Approximate values from a learned model for known or invented materials (not first-principles results)

With ML-DFT-r2SCAN, we obtain for BaAlH5 (Pna21) (remark: without LO-TO splitting) a highest zone-center phonon of 1743 cm⁻¹.